* amorphous In24.3Al10.8Nb3.5O61.4: ML-DFT-r2SCAN (remark: a learned potential made the glass) low-frequency dielectric constant 15.1
* SrMg2P2 (I4/mmm), (001) surface: ML-RPBE E_ad of N using RPBE 1.19 eV
* amorphous silver-silicon (77 at.% Ag and 23 at.% Si): ML-r²SCAN+rVV10 (remark: a learned potential made the glass) energy of formation ΔE_f 0.18 eV per atom
* LuScO2Se (P2_1/m), Mn_Sc: ML-r²SCAN with HSE06 band edges (remark: further charges may be stable) donor level (+1/0) above E_v 0.34 eV
* CdCr2O4 (110) surface (I4_1/amd), from the bulk band edges: ML-DFT-HSE06 IP 5.98 eV
* PbY2Te4 (P2/m): ML-DFT-r2SCAN ε_∞ (r2SCAN) 9.2
* KCuN4 (P2_12_12_1): ML-DFT-HSE06 estimated energy band gap 2.86 eV
* BiOCl monolayer/Cd(0001) interface: ML-r²SCAN+rVV10 rigid work of separation 0.31 J/m^2
* Ca4C2HI (R-3m): ML-r²SCAN+rVV10 CBM effective mass 0.94 mₑ
* Cu2CdSnSe2S2 (Fmm2), H_i: ML-DFT-HSE06 (remark: further charges may be stable) donor level (+1/0) above E_v 0.86 eV
* Pd2TlS (P21/m): ML-HSE06 with spin-orbit coupling estimated energy band gap 0.00 eV
* amorphous Ta49Si25Al17Sr9 oxide: ML-DFT-r2SCAN (remark: a learned potential made the glass) estimated band gap including tail states 3.85 eV
* Pnma SrGd2O4(001) on Pnma CaSc2O4(001): ML-r²SCAN+rVV10 with HSE06 band edges (remark: 4f levels left out) valence band offset (film relative to the substrate) 0.21 eV
* amorphous Ti29.4Al8.8O41.4N20.4: ML-r²SCAN+rVV10 (remark: a learned potential made the glass) modulus of elasticity in tension 160 GPa
* La2GdO3 (Immm), La/Gd site exchange, charge: 0: ML-DFT-r2SCAN total energy change on exchanging the positions of two nearby atoms -0.01 eV
* Fe (Fm-3m), dilute Rh solute: ML-DFT-r2SCAN enthalpy of solution from the pure element -0.10 eV
* Sc16Mo15O48I (100) surface (P-1): ML-r²SCAN+U surface energy per unit area 1.43 J/m^2
* orthopyroxene MgGeO3, Li_Mg: ML-DFT-HSE06 (remark: further charges may be stable) acceptor level (0/−1) above E_v 1.11 eV
* MgIn2Pd3Au12 (Cm): ML-DFT-r2SCAN ΔE_f -0.22 eV per atom
* TiFe5Al4 (P4/mmm), (001) surface: ML-DFT-r2SCAN vacuum work function 4.00 eV
* crystalline CrN on amorphous HfSiO4: ML-DFT-r2SCAN (remark: a learned potential made the glass; this method failed a lab check) EWF 4.35 eV
* ScMoPO6 (P42nm): ML-DFT-r2SCAN estimated energy band gap 0.60 eV
* K4Rb2La3Pu3Se12 (P2_1): ML-DFT-HSE06 estimated energy band gap 2.18 eV
* FePS (P2_1/c): ML-DFT-r2SCAN high-frequency dielectric constant 19.8